Output of a DFT surrogate for possibly hypothetical materials (not simulated directly)

According to ML-r2SCAN meta-GGA, Th2Mg3Te3Se4 [#2] has an electronic permittivity by r2SCAN of 7.8.